| compound | symmetry | theory | static dielectric constant |
|---|---|---|---|
| copper zinc oxide CuZn₃O₄ | Cmmm, no. 65 | ML-r2SCAN and HSE06 | 18.3 |
| copper tantalum oxide Cu₂Ta₄O₁₁ | R3̄, no. 148 | ML-r2SCAN+U and HSE06 | 58.0 |
| FeSnO₃F | Amm2, no. 38 | ML-PBEsol+U | 15.5 |
| CaAgSbTe3 | P21/c | ML-r2SCAN+rVV10 | 42.4 |